The numbers that follow are not calculations or measurements: all are machine-learned estimates of what the specified method would give. Some random noise has been added.

With ML-HSE06, the defect binding energy (pair and separate parts all uncharged, positive means bound) for the nearest-neighbour configuration of an interstitial Cl atom and interstitial Cl in GaN (P63mc) is about 1.3 eV.
Applied to Au at a site normally held by Sn immediately neighbouring one Sc atom in an interstitial position in rutile SnO2 (remark: all defects neutral), ML-HSE06 gives the defect-defect binding energy as about 3.85 eV.
The value we adopt for the ML-HSE06 pair stabilization energy (energy saved by combining two neutral defects into a neutral complex) of zinc-blende CdTe with the Se-on-Te substitution sitting right next to Bi on the Te sublattice is 0.25 eV.
Question: For the 1NN complex of one Zn atom in place of a host Cu atom with F substituting for O in cuprite Cu2O, what is the defect binding energy (pair and separate parts all uncharged, positive means bound) in ML-HSE06? Answer: 2.4 eV.
For Sc at a site normally held by Zn next to H on the S sublattice in ZnS, the ML-HSE06 binding energy (energy released when two neutral defects form a neutral pair) is 1.9 eV.
ML-HSE06 puts the binding energy (energy released when two neutral defects form a neutral pair) for the 1NN complex of substitutional Bi on the As site with Cr substituting for Al in zinc-blende AlAs at 0.4 eV.
For the pair binding energy (neutral charge states, negative if unbound) of an interstitial Al atom next to the C-on-O substitution in MgO, ML-HSE06 yields about 7.8 eV.
In ML-HSE06, the binding energy (cost of moving the two defects far apart, all species neutral) associated with an extra Mn atom between lattice sites next to the Ru_Ti substitutional defect in TiO2 (I41/amd) is about 3.3 eV.
For a pair of adjacent defects in monolayer MoSe2 comprising a single Cr adatom and Zr on the Mo sublattice, the ML-HSE06 neutral-state binding energy is about 1.67 eV.
For one Ru atom in an interstitial position and one Al atom in place of a host Si atom in adjacent positions in the 3C-SiC lattice (remark: all defects neutral), the ML-HSE06 pairwise binding energy is 3.2 eV.
Note on the nearest-neighbour configuration of substitutional Br on the C site and Ca substituting for Si in 3C-SiC: binding energy (energy released when two neutral defects form a neutral pair) with ML-HSE06 is 3.89 eV.
The ML-HSE06 neutral binding energy (referenced to the two isolated neutral defects, positive if pairing is favoured) for bulk 2H-WSe2 containing a single Mn interstitial and an interstitial Ru atom as nearest neighbours is 1.5 eV.
For Cl occupying one O site with a single Sb atom replacing O as its nearest neighbour in hexagonal La2O3, the pair binding energy (neutral charge states, negative if unbound) at the ML-HSE06 level of theory is 2.1 eV.
For a single Mo interstitial and Cl substituting for P in adjacent positions in the zinc-blende GaP lattice, the ML-HSE06 binding energy (drop in energy from two distant neutral defects to one neutral pair) is 0.3 eV.
